Within ML-r2SCAN+U, the Bi$_2$Fe$_2$Y$_2$O$_9$ (001) surface [Pbam] is found to have an estimated forbidden gap width at the crystal surface of 1.99 eV.
VCo$_4$Ir [F$\bar{4}$3m] was studied in ML-r2SCAN, where its atomization energy per atom with SOC equals 5.05 eV/atom.
AgRhSnO$_3$ [Cmcm] was studied in ML-r2SCAN, where its interband ε$_2$ at 3 eV equals 5.16.
Within ML-r2SCAN+U, the BaVGe$_2$O$_7$ (103) surface [I4/m] is found to have an E$_{SS}$ − E$_V$ (filled surface states) of 0.516 eV.